# Learned estimates of DFT results for known or invented materials

When the Bi1 O2 Tb1 (011̄5) surface (R3̄m) is calculated with ML-r2SCAN, the γ_surf is 0.8 J/m².

When the Cl3 Fr1 Pb1 (110) surface (P4/mbm) is calculated with ML-r2SCAN+rVV10, the γ_surf is 0.2 J/m².

We ran ML-r2SCAN+rVV10 on the Co2 O6 Y1 (101̄1) surface (P3̄1m) and found that its γ_surf is 1.2 J/m².

When the Co1 Si3 Th2 (101) surface (Fmmm) is calculated with ML-r2SCAN, the γ_surf is 1.5 J/m².